Estimates from a network trained on simulations for materials that may not exist (not simulated directly):

[ML-r2SCAN] Li2 O7 Sb4 (P1, no. 1): predicted SOC-corrected minimum direct gap = 3.1 eV
[ML-r2SCAN+rVV10] Ca4 Ge1 Se4 Te1 (P3m1, no. 156): predicted SOC-corrected minimum direct gap = 1.5 eV
[ML-HSE06] ThTaH11C15NO7 (P21/c): predicted SOC-corrected minimum direct gap = 3.5 eV
[ML-r2SCAN+rVV10] As1 O5 V1 (Pnma, no. 62): predicted SOC-corrected minimum direct gap = 2.3 eV
[ML-r2SCAN] Bi2MoO6 (P-421m): predicted SOC-corrected minimum direct gap = 2.0 eV
[ML-r2SCAN] Dy2 Mn1 O6 Pd1 (P2₁/c, no. 14) (remark: 4f levels left out): predicted SOC-corrected minimum direct gap = 0.8 eV
[ML-HSE06] Ge2 Te5 Tl2 Zn1 (Pbcn, no. 60): predicted SOC-corrected minimum direct gap = 0.9 eV
[ML-HSE06] Rb1 Sb2 Se4 (P-1, no. 2): predicted SOC-corrected minimum direct gap = 1.8 eV
[ML-HSE06] Cl4 Hg1 I3 Ta3 (P3m1, no. 156): predicted SOC-corrected minimum direct gap = 1.2 eV
[ML-r2SCAN+rVV10] Cl6 Ga1 Ni1 Sb2 Se2 (P-1, no. 2): predicted SOC-corrected minimum direct gap = 1.0 eV
[ML-r2SCAN+rVV10] C₁₆H₁₅N₃O₂S (P-1, no. 2): predicted SOC-corrected minimum direct gap = 2.5 eV
[ML-r2SCAN] Bi1 Gd1 In3 O12 Sb1 Si1 (P2₁, no. 4): predicted SOC-corrected minimum direct gap = 3.0 eV
[ML-GW (G₀W₀@r2SCAN)] Sr3MoN4 (Pmn21): predicted SOC-corrected minimum direct gap = 3.5 eV
[ML-HSE06] CsRb3Li4Th4Te12 (P1): predicted SOC-corrected minimum direct gap = 1.9 eV
[ML-HSE06] As1 In1 Se6 Si2 (P2₁, no. 4): predicted SOC-corrected minimum direct gap = 2.3 eV
[ML-r2SCAN+rVV10] Br4 Cu2 K1 Tl1 (I222, no. 23): predicted SOC-corrected minimum direct gap = 2.3 eV
[ML-r2SCAN+rVV10] F8 O2 P1 Re1 (P2₁/c, no. 14): predicted SOC-corrected minimum direct gap = 3.6 eV
[ML-HSE06] Ag1 Cd2 Cs12 Hg3 Sn6 (P4/mmm, no. 123): predicted SOC-corrected minimum direct gap = 0.7 eV
[ML-r2SCAN] Ag23 Bi3 Ca6 Hg2 S32 Si4 (C2/m, no. 12): predicted SOC-corrected minimum direct gap = 1.0 eV
[ML-r2SCAN+rVV10] Cu3 K3 Se8 Ta2 (C2/c, no. 15): predicted SOC-corrected minimum direct gap = 2.1 eV
[ML-GW (G₀W₀@r2SCAN)] Bi4As4O11S (P1): predicted SOC-corrected minimum direct gap = 3.5 eV
[ML-r2SCAN] As1 Cs2 F6 Na1 (C222₁, no. 20): predicted SOC-corrected minimum direct gap = 5.3 eV
[ML-HSE06] TiVO₄F·H₂O (P1, no. 1): predicted SOC-corrected minimum direct gap = 4.0 eV
[ML-HSE06] Ca2 Nb2 O7 (P2₁/c, no. 14): predicted SOC-corrected minimum direct gap = 4.8 eV